# Neural-network predictions for possibly hypothetical materials

Calculations on the (100) surface of Sc3O3N [Pnma] with ML-r2SCAN yield an energy of filled surface states above the top of the valence band of 0.18 eV.
Calculations on monoclinic K$_{3}$USn$_{2}$S$_{6}$(40$\bar{1}$) surface [C2/m] with ML-r2SCAN yield an energy of filled surface states above the top of the valence band of 0.20 eV.
Calculations on the (010) surface of RbGaAsPO7 [P-1] with ML-r2SCAN+U yield an energy of filled surface states above the top of the valence band of 0.26 eV.
With ML-r2SCAN+rVV10, we obtain for monoclinic Cs$_{2}$Ag$_{2}$NpSe$_{4}$(001) surface [C2/m] an energy of filled surface states above the top of the valence band of 0.15 eV.
With ML-r2SCAN+U, we obtain for monoclinic MgV(AsS$_{4}$)$_{2}$(001) surface [C2/m] an energy of filled surface states above the top of the valence band of 0.18 eV.
With ML-r2SCAN, we obtain for rhombohedral potassium monoferrite(10$\bar{1}$4) surface [R$\bar{3}$m] an energy of filled surface states above the top of the valence band of 0.16 eV.
Calculations on triclinic Sr$_{3}$Ca$_{6}$Y$_{3}$AlFe$_{2}$O$_{18}$($\bar{1}$12) surface [P$\bar{1}$] with ML-r2SCAN+U yield an energy of filled surface states above the top of the valence band of 0.38 eV.
With ML-r2SCAN, we obtain for orthorhombic Sr$_{2}$ErAlS$_{5}$(010) surface [Cmc2$_{1}$] an energy of filled surface states above the top of the valence band of 1.1 eV.